Predictions of a model fitted to DFT for real and hypothetical materials (not simulated directly)

When the TiAl3–c-BN(110) interface is calculated with ML-r²SCAN with HSE06 band edges (remark: this method failed a lab check), the ΦBn is 2.9 eV.